Estimated by a model fitted to DFT

We ran ML-r2SCAN+rVV10 on the CrB4(101)/SrN2O6(100) interface (remark: this method failed a lab check: work of separation) and found that its work of separation (WoS) is 0.7 J/m^2.
When the CuAl2(101)/LaCuOS(102) interface is calculated with ML-r2SCAN+rVV10 (remark: this method failed a lab check: work of separation), the work of separation (WoS) is 1.2 J/m^2.
We ran ML-r2SCAN+rVV10 on Pnnm Ti2Se(100) on Im-3m Mo(100) and found that its work of separation (WoS) is 4 J/m^2.
We ran ML-r2SCAN+rVV10 on P4/mmm FeNi(100) on P21/m TaSe3(001) and found that its work of separation (WoS) is 2.1 J/m^2.
When the RuO2(110)/Na2Te(111) interface is calculated with ML-r2SCAN+rVV10 (remark: this method failed a lab check: work of separation), the work of separation (WoS) is 0.6 J/m^2.
When the NbAs2(20-1)/BaI2(101) interface is calculated with ML-r2SCAN+rVV10 (remark: this method failed a lab check: work of separation), the work of separation (WoS) is 0.6 J/m^2.
We ran ML-r2SCAN+rVV10 on the Nb2Se3(10-1)/TmAu(110) interface and found that its work of separation (WoS) is 1.8 J/m^2.
When the V3Si(100)/Cu15Si4(100) interface is calculated with ML-r2SCAN+rVV10, the work of separation (WoS) is 3.9 J/m^2.
We ran ML-r2SCAN+rVV10 on the Re(0001)/Mo2GaC(0001) interface and found that its work of separation (WoS) is 5.7 J/m^2.
When the NbGa3(101)/SrTl(111) interface is calculated with ML-r2SCAN+rVV10, the work of separation (WoS) is 2 J/m^2.
We ran ML-r2SCAN+rVV10 on the TmAu(110)/AgInSe2(101) interface (remark: this method failed a lab check: work of separation) and found that its work of separation (WoS) is 1.8 J/m^2.
We ran ML-r2SCAN+rVV10 on I4/mmm In(110) on F-43m AlSb(110) (remark: this method failed a lab check: work of separation) and found that its work of separation (WoS) is 0.8 J/m^2.
We ran ML-r2SCAN+rVV10 on I4/mmm Y2BiO2(001) on F-43m GaSb(100) (remark: this method failed a lab check: work of separation) and found that its work of separation (WoS) is 2 J/m^2.
When I-42d MgSiAs2(100) on R-3 CaSnF6(01-12) is calculated with ML-r2SCAN+rVV10, the work of separation (WoS) is 0.8 J/m^2.
We ran ML-r2SCAN+rVV10 on P63/mmc Pt2Si3(10-10) on I4/mmm In(001) and found that its work of separation (WoS) is 1.4 J/m^2.
We ran ML-r2SCAN+rVV10 on the WSi2(110)/Gd3BiO3(001) interface (remark: this method failed a lab check: work of separation) and found that its work of separation (WoS) is 1.6 J/m^2.
We ran ML-r2SCAN+rVV10 on the Pd(111)/Mo5Si3(110) interface and found that its work of separation (WoS) is 4.7 J/m^2.
When the PtGe2(110)/NbB(001) interface is calculated with ML-r2SCAN+rVV10, the work of separation (WoS) is 3.1 J/m^2.
We ran ML-r2SCAN+rVV10 on the Hf3AlN(010)/KO(110) interface (remark: this method failed a lab check: work of separation) and found that its work of separation (WoS) is 1.9 J/m^2.
When the CrSi2(10-10)/cubic ZrO2(110) interface is calculated with ML-r2SCAN+rVV10, the work of separation (WoS) is 2 J/m^2.
When the ScRh3(100)/PtS(101) interface is calculated with ML-r2SCAN+rVV10 (remark: this method failed a lab check: work of separation), the work of separation (WoS) is 2.9 J/m^2.
When the baddeleyite-structured ZrO2(111)–Sc(0001) interface is calculated with ML-r2SCAN+rVV10 (remark: this method failed a lab check: a work of adhesion's change between two substrates), the interfacial cleavage energy is 2.2 J/m^2.
We ran ML-r2SCAN+rVV10 on the V-terminated V3Si(001)–RuAl(110) interface (remark: this method has passed no lab check, and failed one on pairs that react) and found that its interfacial cleavage energy is 4.2 J/m^2.
When the TiAl(110)/ScAl3(100) interface is calculated with ML-r2SCAN+rVV10, the work of separation (WoS) is 3.9 J/m^2.
We ran ML-r2SCAN+rVV10 on Pnma NiSi(001) on P-3m1 Mg3Nb6O11(11-20) (remark: this method failed a lab check: work of separation) and found that its work of separation (WoS) is 1.7 J/m^2.
We ran ML-r2SCAN+rVV10 on the CoPt(100)/BiF3(010) interface (remark: this method failed a lab check: work of separation) and found that its work of separation (WoS) is 0.9 J/m^2.
When the NiAl(111)/SiS2(100) interface is calculated with ML-r2SCAN+rVV10 (remark: this method failed a lab check: work of separation), the work of separation (WoS) is 0.6 J/m^2.
We ran ML-r2SCAN+rVV10 on the Co2MnGa(110)/YSi(111) interface and found that its work of separation (WoS) is 2.9 J/m^2.
When P63/mcm Hf5Si3(10-10) on P-43m Cu3TaS4(110) is calculated with ML-r2SCAN+rVV10 (remark: this method failed a lab check: work of separation), the work of separation (WoS) is 2.5 J/m^2.
We ran ML-r2SCAN+rVV10 on P63mc Ru7B3(0001) on Fm-3m NiSi2(111) and found that its work of separation (WoS) is 4.5 J/m^2.
We ran ML-r2SCAN+rVV10 on the Ta2N(11-2-1)/InSe(0001) [P-6m2] interface (remark: this method failed a lab check: work of separation) and found that its work of separation (WoS) is 1.4 J/m^2.
We ran ML-r2SCAN+rVV10 on I4/mmm In(001) on Imm2 Cu2SnTe3(010) and found that its work of separation (WoS) is 0.7 J/m^2.